Mg₂SnSiP₄ [I4̄], at 300 K / ML-r²SCAN+rVV10 / k_L (no isotope scattering) 18.9 W m-1 K-1
B2 PrMg(110)/α-Mg₃Sb₂(0001) / ML-r²SCAN+rVV10 with HSE06 band edges (remark: this method failed a lab check; 4f levels left out) / n-type barrier height -0.08 eV
(32̄1̄2) Na₂BaW₂O₈ surface [R3̄] / ML-r2SCAN meta-GGA / E_vac − E_VBM 7.22 eV
BaCo₂O₄ [I4̄] / ML-r²SCAN, averaged at 300 K, over all directions / avg. m_h* 6.3 mₑ
Sc₂Ni₁₂La₇ [P6̄], paired Sc-on-Ni and Ni-on-Sc antisites, charge: 0 / ML-r2SCAN meta-GGA / formation energy of a close antisite pair 1.12 eV
I41md TaP(101) on Pmc21 AlInN2(010) [wurtzite (10-10)] / ML-r²SCAN+rVV10 with HSE06 band edges (remark: this method failed a lab check) / n-type barrier height 0.33 eV
Ba2RhO5 [Pnma] / ML-r2SCAN meta-GGA / bulk modulus 85 GPa
LaPt on amorphous HfO2 with 4.5 O/nm² between them / ML-r2SCAN meta-GGA (remark: a learned potential made the glass; this method failed a lab check) / gate electrode EWF 3.65 eV